These calculated values have been blurred a little, so none is exact.

The approximate HSE06 with spin–orbit coupling number for the conduction band offset ΔE_c (positive if lower in the first layer) of the AlAs0.875P0.125/In0.0625Ga0.9375As heterojunction, pseudomorphic on GaAs(001) is -0.13 eV.
For monolayer h-BN on ZrTe2, we find the approximate r2SCAN+rVV10 unrelaxed work of adhesion to be about 0.33 J/m2.
The approximate r2SCAN+rVV10 with HSE06 band edges prediction for the conduction band offset ΔE_c (positive if lower in the substrate) of P42/nmc HfO2(100) on F-43m CuCl(100) is -0.1 eV.
If approximate r2SCAN (VASP, relaxed, force limit: 0.01, spin orbit: False) is used for Sn_Si at the a-Mo0.33Si0.67/Si contact (plane 3, site 1, 4 Si neighbours, sample 3), the resulting change in electron Schottky barrier height is about -0.10 eV.
For Au migration by the interstitial mechanism in BAs (F-43m, zinc-blende, charge -1), the ΔE_m for migration in the (1 1 -1) plane expected from approximate r2SCAN is about 1.62 eV.
Checked the approximate r2SCAN+rVV10 with HSE06 band edges p-type Schottky barrier height for a tetragonal TaP(001) contact to monoclinic Ba3As14(010) (remark: this method failed a lab check: a barrier's change between two metals on one substrate) and got 0.44 eV.
Estimated E_b ((Cl_C-Si_C) (q = +1) formed from Cl_C (q = +1) + Si_C (q = 0), energy released on pairing) for silicon on the carbon site complexed with a chlorine atom occupying a carbon lattice site in 4H-SiC (P63mc, No. 186) (approximate HSE06): about 0.08 eV.
Checked the approximate r2SCAN minimum segregation energy for K-doped Ti at 500 K and got about -1.0 eV.
We report the approximate r2SCAN ΔE_m for migration in the (0 0 1) plane for titanium hopping between interstitial positions in GaN (q=+2, unpaired electrons: 2) (remark: If the spin changes on the way, to 0 unpaired electrons, the barrier in r2SCAN could be as low as 1.26 eV; If the spin changes on the way, to 0 unpaired electrons, the barrier in HSE06 could be as low as 1.52 eV) as about 2.1 eV.
Approximate r2SCAN puts the unrelaxed W_sep for crystalline Mo on amorphous HfO2 with 7 O/nm² between them (remark: a learned potential made the glass) at 1.71 J/m2.
The approximate r2SCAN+rVV10 value of the interface separation energy for tetragonal Nb21S8(110) grown on hexagonal ScB2(11-20) is about 5.20 J/m2.
We report the approximate r2SCAN+rVV10 with HSE06 band edges valence band offset ΔE_v (positive if lower in the top layer) for Bi2Te2S on In2Se3-tet (remark: this method failed a lab check: barrier for holes) as 0.18 eV.
For the tantalum–vacancy pair moving on the ruthenium sublattice in Ru, the solute–vacancy pair binding energy (negative = repulsive) expected from approximate r2SCAN is 0.21 eV.
With approximate HSE06, the E_b (n-type limit, E_F = E_c, energy released on pairing) for B on Si's site next to P on Si's site in HfSiO4 (I41/amd) (remark: some electrons of B_Si–P_Si(-4) may be the host's own; B_Si–P_Si(-4) may not be converged; some electrons of P_Si(-5) may be the host's own; P_Si(-5) may not be converged) is -0.88 eV.
Approximate HSE06 puts the ΔE_m for migration in the (0 1 0) plane for the indium–vacancy pair moving on the hafnium sublattice in polar orthorhombic HfO2 (Pca21, No. 29, q=-5) (remark: The guest and the vacancy have formal charges of one sign, so they may repel, and be kept together only by the definition; The r2SCAN search in 96 sites also met a path whose top is at only about 2.2 eV) at 2.44 eV.
In the approximate HSE06 (Ansatz, unrelaxed, k points: 2) description of substitutional Ga on Si site 2 (3 Co and 4 Si neighbors) in layer 1 of the a-Co0.50Si0.50/Si interface (sample 1), the change in electron Schottky barrier height is -0.04 eV.
For a system consisting of InP/ZnS0.3125Te0.6875 on InP(110) (remark: this method failed a lab check: barrier for electrons), the approximate HSE06 with spin–orbit coupling conduction band offset ΔE_c (positive if lower in the first layer) is 0.7 eV.
